Values estimated by a neural network for real and hypothetical materials

With ML-r2SCAN, we obtain for amorphous La71Si29 oxynitride with 5% N (remark: a learned potential made the glass) an estimated bandgap energy with band tails included of 3.75 eV.
With ML-r2SCAN, we obtain for amorphous 32.3Ta2O5–49.6SiO2–18Y2O3 (mol%) (remark: a learned potential made the glass) an estimated bandgap energy with band tails included of 3.95 eV.
Calculations on amorphous Ga56Mg44 oxynitride with 33% N with ML-r2SCAN (remark: a learned potential made the glass) yield an estimated bandgap energy with band tails included of 2.36 eV.
Calculations on amorphous Al40Si37Sc23 oxynitride with 23% N with ML-r2SCAN (remark: a learned potential made the glass) yield an estimated bandgap energy with band tails included of 3.28 eV.
Calculations on amorphous Ga13Ge10Se77 with ML-HSE06 (remark: a learned potential made the glass) yield an estimated Eg excluding tail states of 2.04 eV.
With ML-r²SCAN+D3, we obtain for amorphous Ge20Si4Se76 (remark: a learned potential made the glass) an estimated Eg excluding tail states of 1.80 eV.
With ML-r2SCAN, we obtain for amorphous Nb51Si36Al13 oxide (remark: a learned potential made the glass) an estimated bandgap energy with band tails included of 3.30 eV.
Calculations on amorphous 34.2La2O3–27.9Al2O3–18Ta2O5–19.8SiO2 (mol%) with ML-r2SCAN (remark: a learned potential made the glass) yield an estimated bandgap energy with band tails included of 4.23 eV.
With ML-HSE06, we obtain for amorphous 88.8SiO2–9.2TiO2–2Y2O3 (mol%) (remark: a learned potential made the glass) an estimated bandgap energy with band tails included of 5.21 eV.
Calculations on a-La0.82Si0.18O1.32N0.18 with ML-HSE06 (remark: a learned potential made the glass) yield an estimated bandgap energy with band tails included of 4.02 eV.
With ML-r2SCAN, we obtain for amorphous 82Al2O3–18La2O3 (mol%) (remark: a learned potential made the glass) an estimated bandgap energy with band tails included of 4.13 eV.
Calculations on amorphous 81Al2O3–19Sc2O3 (mol%) with ML-HSE06 (remark: a learned potential made the glass) yield an estimated bandgap energy with band tails included of 5.33 eV.
With ML-r2SCAN, we obtain for amorphous Se54Sc46 oxynitride with 24% N (remark: a learned potential made the glass) an estimated bandgap energy with band tails included of 2.60 eV.
Calculations on a-Si45Al6S49 with ML-HSE06 (remark: a learned potential made the glass) yield an estimated Eg excluding tail states of 2.73 eV.
Calculations on amorphous 76.5SiO2–16.7Al2O3–6.8Ta2O5 (mol%) with ML-r2SCAN (remark: a learned potential made the glass) yield an estimated bandgap energy with band tails included of 3.98 eV.
Calculations on a-Si0.51La0.39Al0.1O1.255N0.334 with ML-r2SCAN (remark: a learned potential made the glass) yield an estimated bandgap energy with band tails included of 3.45 eV.
With ML-HSE06, we obtain for a-Ga38Sb20Se36Si6 (remark: a learned potential made the glass) an estimated Eg excluding tail states of 1.86 eV.
With ML-HSE06, we obtain for a-Ge9Sb1S78Si12 (remark: a learned potential made the glass) an estimated Eg excluding tail states of 3.17 eV.
With ML-HSE06, we obtain for amorphous Si21Ge9Ga16Te29S25 (remark: a learned potential made the glass) an estimated Eg excluding tail states of 1.98 eV.
Calculations on amorphous Si84Y16 oxynitride with 9% N with ML-HSE06 (remark: a learned potential made the glass) yield an estimated bandgap energy with band tails included of 5.11 eV.
With ML-HSE06, we obtain for amorphous 75.9SiO2–7La2O3–10.7TiO2–6.4MgO (mol%) (remark: a learned potential made the glass) an estimated bandgap energy with band tails included of 4.82 eV.
Calculations on amorphous 86.9SiO2–8.4MgO–4.7Ta2O5 (mol%) with ML-r2SCAN (remark: a learned potential made the glass) yield an estimated bandgap energy with band tails included of 4.01 eV.
With ML-r2SCAN, we obtain for a-Al0.34Ge0.32Sc0.25Ta0.09O1.476N0.182 (remark: a learned potential made the glass) an estimated bandgap energy with band tails included of 3.38 eV.
With ML-HSE06, we obtain for a-Sb22Ga12Se29Te37 (remark: a learned potential made the glass) an estimated Eg excluding tail states of 1.50 eV.